Learned estimates of DFT results for known or invented materials (not calculations)

BeCd3Si2Te10Au4 (#2), diffusion of interstitial gold, ion charge: 1, path: the easiest; ML-HSE06 on a learned potential's paths; activation energy for migration: 0.36 eV
LiBaAgSnS4 (#82); ML-r²SCAN+rVV10; CBM effective mass: 0.37 m_e
amorphous Hf0.7Ge0.3O1.45N0.36 on 4H-SiC; ML-r²SCAN with hybrid band edges (remark: a learned potential made the glass; this method failed a lab check); band offset CBM(insulator) − CBM(semiconductor): 0.47 eV
β-Al1.5In0.25Ga0.25O3/β-Al0.25In0.25Ga1.5O3 on β-Ga2O3(−201); an ML model of a dielectric-dependent hybrid + SOC (remark: this method failed a lab check); band offset CBM(second layer) − CBM(first layer): -0.88 eV
RaNiTi2O6 (#26), at a temperature of 300 K; ML-DFT-r2SCAN; phonon thermal conductivity of the isotopically pure crystal: 3.8 W m⁻¹ K⁻¹
AgNbO3–AgTaO3 heterointerface, pseudomorphic on PbHf0.25Sn0.75O3(001); an ML model of a dielectric-dependent hybrid + SOC (remark: this method failed a lab check); band offset CBM(second layer) − CBM(first layer): 0.75 eV
Eu4PdAg2Rh (#166), (0001) surface plane; ML-DFT-r2SCAN; work function φ: 2.68 eV
glassy SiO2-SrO-Al2O3 (molar ratio 44.9:42.7:12.4); ML-DFT-r2SCAN (remark: a learned potential made the glass); formation energy E_f: -3.17 eV atom⁻¹
CsTi3Te3 (P63/m), (11-20) surface; ML-r²SCAN+rVV10; work function φ: 3.50 eV
glassy Si0.56La0.44O1.29N0.32; ML-DFT-r2SCAN (remark: a learned potential made the glass); formation energy E_f: -2.91 eV atom⁻¹
Cs2NaI3O9 (#198), temperature: 300; ML-DFT-r2SCAN; average lattice thermal conductivity κL at 300 K without isotope scattering (Boltzmann transport equation, r2SCAN): 0.59 W m⁻¹ K⁻¹
glassy TeO2-SrO-Y2O3 (molar ratio 58.8:38.1:3.1); ML-DFT-HSE06 (remark: a learned potential made the glass); estimated energy gap including band tails: 3.81 eV